Approximate values from a learned model for real and hypothetical materials

When iron substituting for tungsten in ordered WSe0.25S1.75 (space group P6_3mc, No. 186) (in the growth that favours it most) is calculated with ML-r2SCAN with HSE06 band edges (remark: further charges may be stable), the formation energy with Fermi level in mid gap is 2.1 eV.